| Crystal | Symmetry | Case | Functional | Mean electron mass [electron masses] |
|---|---|---|---|---|
| Ta4Fe6Hg4I6O17 | P1 | - | ML-r²SCAN+rVV10 | 1.05 |
| YAlTe2 | Pm | - | ML-r²SCAN+rVV10 | 0.38 |
| P3Pt2SN4 | #52 | - | ML-r²SCAN+rVV10 | 1.15 |
| LiCrS2 | #164 | - | ML-DFT (r2SCAN) | 1.24 |
| K2Na4Zn2Bi4O11 | #2 | - | ML-r²SCAN+rVV10 | 1.23 |
| La3InO6 | #36 | - | ML-DFT (r2SCAN) | 0.58 |
| HgGaF5 | #15 | - | ML-r²SCAN+rVV10 | 0.50 |
| LiAc3S5 | C2/m | - | ML-DFT (r2SCAN) | 0.66 |
| RbNF6 | R-3 | - | ML-DFT (r2SCAN) | 2.56 |
| Li3Si4Mo3O14 | #9 | carriers: electrons | ML-HSE06 with spin-orbit coupling where it matters | 2.47 |
| DyInI3Cl | P21/c | - | ML-r²SCAN+rVV10 | 1.20 |
| Ag3Ce(PO4)2 | #11 | - | ML-DFT (r2SCAN) | 0.58 |
| C5H4MnNO3Bi | #14 | - | ML-r²SCAN+rVV10 | 3.7 |
| LuCuCdTe3 | #11 | - | ML-r²SCAN+rVV10 | 0.44 |
| Rb4MoF7 | #12 | - | ML-r²SCAN+U | 0.59 |
| HfP2Se6 | #5 | - | ML-r²SCAN+rVV10 | 1.07 |